- crystalline Hf3TaN4/hafnium oxide: ML-DFT (r2SCAN) (remark: a learned potential made the glass; this method failed a lab check) gate electrode EWF 4.36 eV
- Ba2OF2 (P-3m1): ML-DFT (r2SCAN) modulus of elasticity in shear 23.1 GPa
- amorphous Hf–B–Y–O–N (22.9 at.% Hf, 9.9 at.% B, 5.3 at.% Y, 48.2 at.% O and 13.6 at.% N): ML-r²SCAN+rVV10 (remark: a learned potential made the glass) Young's modulus E 130 GPa
- RbLiSiO3 (Pna21): ML-DFT (r2SCAN) hole effective mass 7.3 mₑ
- Ba3Sr4Ag8SnTe12S4 (P1): ML-r²SCAN+rVV10 electron effective mass m* 0.44 mₑ
- Rh2Ca (#227): ML-DFT-PBEsol electron-phonon resistivity at 300 K 59 uOhm cm
- CdHgGeO4 (#63): ML-DFT (r2SCAN) ion-clamped dielectric constant 4.43
- Ca2C2Te (#36), carriers: both: ML-HSE06 with spin-orbit coupling where it matters, over all directions electron effective mass m* 0.54 mₑ
- molybdenum disilicide-type tungsten disilicide (001)–nickel monoaluminide (110) interface: ML-r²SCAN+rVV10 (remark: this method failed a lab check) work of separation 3.15 J/m^2
- Pm-3m ZrRu(100) on C2/c Pd5B2(100): ML-r²SCAN+rVV10 (remark: this method failed a lab check) work of separation 4.26 J/m^2
- N-terminated diamond (100) with a TaPd3 overlayer: ML-r²SCAN with HSE06 band edges (remark: this method failed a lab check) Schottky barrier Φ_n 3.34 eV
- K2CuAs (#63): ML-DFT (r2SCAN) predicted E_g 1.33 eV
- Ni2MnTiO6 (R3), (11-23) surface, from the bulk band edges: ML-r²SCAN+U valence band maximum below the vacuum level 6.78 eV
- NiInS2 (I-42d): ML-r²SCANh ε(0) 11.5
- La2SrSe4 (#227): ML-r²SCAN+rVV10 hole effective mass 1.98 mₑ
- RbSb2 (C2/m), Ge on Sb's site: ML-r²SCAN+rVV10 with HSE06 band edges (remark: further charges may be stable) acceptor level (0/−1) above E_v 0.14 eV
- AlGaN2 (10-10) with an YAu overlayer: ML-r²SCAN with HSE06 band edges (remark: this method failed a lab check) Schottky barrier Φ_n 1.77 eV
- HfLu2Te5 (100) surface (#12): ML-r²SCAN+rVV10 surface energy σ 0.29 J/m^2
- Ho8Cr7O32N (#23): ML-r²SCAN+U hole effective mass 14.2 mₑ
- VLiSe2O7 (001) surface (#2): ML-r²SCAN+D4 valence band maximum below the vacuum level 7.02 eV
- YCa2LiSe4 (#10): ML-DFT (r2SCAN) enthalpy of formation -2.12 eV atom⁻¹
- InP/Al0.625Ga0.375As0.125Sb0.875 on GaSb(001): ML-HSE06 with spin–orbit coupling (remark: this method failed a lab check) conduction band offset of Al0.625Ga0.375As0.125Sb0.875 with respect to InP 0.91 eV
- A15 W, Sn at infinite dilution: ML-DFT (r2SCAN) impurity solution energy relative to its pure element 1.64 eV
- Zn3RhCa2 (#191): ML-DFT-PBEsol modulus of elasticity in shear 27.7 GPa
- ZnYAc2O (#123): ML-DFT (r2SCAN) predicted E_g 0.00 eV
- boron arsenide (110) with a NbIr overlayer: ML-DFT (r2SCAN) interface energy 1.25 J/m^2
- Ga0.25In0.75As/In0.125Ga0.875P0.8125Sb0.1875 heterojunction, coherently strained to (001)-oriented AlP0.75Sb0.25: ML-HSE06 with spin–orbit coupling (remark: this method failed a lab check) valence band offset of In0.75Ga0.25As with respect to In0.125Ga0.875P0.8125Sb0.1875 0.32 eV
- Sc5HfIn6 (Immm): ML-DFT (r2SCAN) enthalpy of formation -0.48 eV atom⁻¹
- In2TeS4 (#87): ML-DFT (r2SCAN) enthalpy of formation -0.49 eV atom⁻¹
- GaPSe4 (P21/c): ML-r²SCAN+rVV10 bulk elastic modulus 15.8 GPa
- ZnGeAs2 (#122), oxygen dopant on an arsenic site: ML-r²SCAN+rVV10 with HSE06 band edges (remark: further charges may be stable) acceptor level (0/−1) above E_v 0.42 eV